formula; symmetry; system; theory; result
W5SbO18(NO2); C2; single Sb ↔ N site swap, charge: 0; ML-r²SCAN; defect formation energy E_form of a closely spaced antisite pair 2.63 eV
ordered Zr0.4Ti0.6Zn2Te4; I-42m; (101)-oriented surface, from the bulk band edges; ML-r²SCAN; ionisation energy 5.30 eV